ML estimates for possibly hypothetical materials (not simulated directly)

Calculations on Sr<sub>3</sub>CaZn intermetallic (No. 8) with ML-DFT (r2SCAN) yield a C11 of 26 GPa.